Machine-learning estimates, not calculations

At the surrogate HSE06 level, Be on Hf's site next to interstitial Li in monoclinic HfO2 (space group P21/c) (remark: shallow levels aren't counted) shows an ε(2+/+) − Ev of 0.4 eV.